ML estimates (not first-principles results):

BaP8 in No. 2, S at the P position, in the growth that favours it most
functional: ML-r2SCAN with HSE06 band edges
remark: further charges may be stable
defect formation energy with E_F halfway between the VBM and CBM: 1.39 eV

In2Si6Ni10Pd5Au12 in Cm, (010) surface
functional: ML-RPBE
RPBE-calculated hydrogen adsorption energy ΔE_H*: 0.01 eV